Calculated results with some random noise added

{"compound": "c-elemental silicon", "system": "C-F pair (C_i–F_i)", "method": "approximate hybrid DFT (HSE06)", "ε(-1/0) − Ev [eV]": 0.37}
{"compound": "monoclinic hafnium dioxide", "system": "Nb-Si pair (Nb_Hf–Si_Hf)", "method": "approximate hybrid DFT (HSE06)", "E_bind for Nb_Hf⁺¹ + Si_Hf⁰ ⇌ (Nb_Hf-Si_Hf)⁺¹ (positive if bound) [eV]": 0.43}
{"compound": "rutile stannic oxide", "space_group": "P42/mnm", "system": "Sb-vacancy pair (Sb_Sn–V_Sn)", "method": "approximate hybrid DFT (HSE06)", "remark": "the host may rearrange around Sb_Sn–v_Sn(0); Sb_Sn–v_Sn can rearrange into a lower defect; the host may rearrange around v_Sn(-1); v_Sn can rearrange into a lower defect", "E_bind for Sb_Sn⁺¹ + V_Sn⁻¹ ⇌ (Sb_Sn-V_Sn)⁰ (positive if bound) [eV]": 1.08}
{"compound": "alpha-aluminium oxide", "space_group": "R-3c", "system": "C-Ti pair (C_O–Ti_Al)", "method": "approximate hybrid DFT (HSE06)", "ε(-2/-1) − Ev [eV]": 6.56}
{"compound": "carbon (C)", "space_group": "Fd-3m", "system": "Ge-S pair (Ge_C–S_C)", "method": "approximate hybrid DFT (HSE06)", "E_bind for neutral pair from neutral constituents (positive if bound) [eV]": -0.53}
{"compound": "beta-Ga2O3", "space_group": "C2/m", "system": "Al on Ga's site next to C on O's site", "method": "approximate hybrid DFT (HSE06)", "remark": "Al_Ga–C_O(+4) has rearranged away from the named sites; C_O(+5) may not be converged", "E_bind for Fermi level at the host's own trapped hole's level (positive if bound) [eV]": -0.66}
{"compound": "germanium oxide (GeO2)", "space_group": "P42/mnm", "system": "Mn_i migration, rutile, 1+ charge state, unpaired electrons: 4", "method": "approximate DFT (r2SCAN)", "remark": "At the lowest form or the saddle a carrier is only weakly bound, and spreads over much of the supercell", "migration energy along [0 0 1] [eV]": 0.76}
{"compound": "wurtzite gallium(III) nitride", "space_group": "P63mc", "system": "Mn-Ga pair (Mn_Ga–Ga_i)", "method": "approximate hybrid DFT (HSE06)", "remark": "Mn_Ga–Ga_i(+2) has rearranged away from the named sites", "E_bind for Mn_Ga⁻¹ + Ga_i⁺³ ⇌ (Mn_Ga-Ga_i)⁺² (positive if bound) [eV]": 4.04}
{"compound": "wurtzite AlN", "space_group": "P63mc", "system": "vacancy of N next to interstitial H", "method": "approximate hybrid DFT (HSE06)", "remark": "the atom fills the vacancy", "E_bind for V_N⁺¹ + H_i⁺¹ ⇌ (V_N-H_i)⁺² (positive if bound) [eV]": 0.69}
{"compound": "4H-carborundum", "space_group": "P63mc", "system": "Cl-Ti pair (Cl_C–Ti_Si)", "method": "approximate hybrid DFT (HSE06)", "E_bind for Cl_C⁺² + Ti_Si⁰ ⇌ (Cl_C-Ti_Si)⁺² (positive if bound) [eV]": 1.73}
{"compound": "bromellite (beryllia)", "system": "F-H pair (F_O–H_i)", "method": "approximate hybrid DFT (HSE06)", "remark": "some electrons of F_O–H_i(-4) may be the host's own; F_O–H_i(-4) may not be converged", "Ec − ε(-4/-2) [eV]": 0.68}
{"compound": "monoclinic zirconium oxide", "system": "Cl-N pair (Cl_O–N_O)", "method": "approximate hybrid DFT (HSE06)", "E_bind for Cl_O⁺¹ + N_O⁻¹ ⇌ (Cl_O-N_O)⁰ (positive if bound) [eV]": 0.34}